Hg3(AlO3)2 (C2221) / ML-r²SCAN+rVV10 (remark: without LO-TO splitting) / highest zone-center phonon frequency 870 cm-1
lithium beryllium boride LiBeB (P2_1/m) / ML-DFT (r2SCAN) (remark: without LO-TO splitting) / highest zone-center phonon frequency 1201 cm-1
uranium magnesium vanadium fluoride UMgVF6 (P2_1/m) / ML-r²SCAN+U (remark: without LO-TO splitting) / highest zone-center phonon frequency 491 cm-1
calcium aluminum copper fluoride CaAlCuF9 (P2_1) / ML-r²SCAN+U (remark: without LO-TO splitting) / highest zone-center phonon frequency 704 cm-1
Ba18PdTi6Ge2O36 (Fmmm) / ML-DFT (r2SCAN) (remark: without LO-TO splitting) / highest zone-center phonon frequency 782 cm-1
lead lutetium oxide Pb6Lu2O9 (Cccm) / ML-r²SCAN+U (remark: without LO-TO splitting) / highest zone-center phonon frequency 612 cm-1
Ni3Ga2Si4O14 (C2) / ML-DFT (r2SCAN) (remark: without LO-TO splitting) / highest zone-center phonon frequency 1072 cm-1
SmLu2FeSnO4 (P1) / ML-DFT (r2SCAN) (remark: without LO-TO splitting) / highest zone-center phonon frequency 567 cm-1